Estimated by a model fitted to DFT

| crystal | theory | remark | work of separation [J/m²] |
|---|---|---|---|
| V(110) on aluminium diboride-type YB2(10−11) | ML-predicted r2SCAN+rVV10 | this method has passed no lab check, and failed one on pairs that react | 3.74 |
| I-42m NiSi3P4(100) on top of Fm-3m CaTe(100) | ML-predicted r2SCAN+rVV10 | - | 0.37 |
| La(001) on FeB-type HfSi(111) | ML-predicted r2SCAN+rVV10 | this method has passed no lab check, and failed one on pairs that react | 2.35 |
| P4/nmm LaCuOSe(100) on F-43m LiAlSi(100) | ML-predicted r2SCAN+rVV10 | - | 1.4 |